Machine-learning estimates, not calculations

crystal; theory; remark; work of separation [J/m²]
Pnnm PtGe2(110) on Pm-3m RbCaF3(100); estimated r²SCAN+rVV10; this method failed a lab check: work of separation; 0.4
SrMoO4 (101) with a La2Pd2O5 (100) overlayer; estimated r²SCAN+rVV10; -; 1.3
MnP-structured NiGe (210) covered by Ir (001); estimated r²SCAN+rVV10; this method has passed no lab check, and failed one on pairs that react; 4
Ru (0001) with a tetragonal YSi2 (103) overlayer; estimated r²SCAN+rVV10; -; 3.7
C2/m Pt3Si(10-1) on P6222 CrSi2(10-10); estimated r²SCAN+rVV10; this method failed a lab check: work of separation; 3.9
OsSb2 (010) with a Cu2CdGeTe4 (001) overlayer; estimated r²SCAN+rVV10; -; 0.7
YSe (100) with a LaCu2 (10-11) overlayer; estimated r²SCAN+rVV10; -; 1.3
MgPdF6 (01-12) with a Ta4AlC3 (0001) overlayer; estimated r²SCAN+rVV10; this method failed a lab check: work of separation; 5
Pt2Si (112) with a BaMoO3 (100) overlayer; estimated r²SCAN+rVV10; -; 1.8
Rb2Te (110) with a MgH2 (100) overlayer; estimated r²SCAN+rVV10; -; 0.4
Na2PtO2 (001) with a Cu2CdSiTe4 (001) overlayer; estimated r²SCAN+rVV10; -; 0.5
Im-3m Ta(100) on Fd-3m NdPt2(111); estimated r²SCAN+rVV10; -; 3.9